# Neural-network predictions for materials that may not exist

ML-r²SCAN+rVV10 run on CuGdPbSe₃ [Cmcm] finished: hole mass = 1.00 m_e
ML-rev-vdW-DF2 run on STe₂Zr [P2₁/m], (102̄) surface plane finished: surface energy = 0.23 J/m²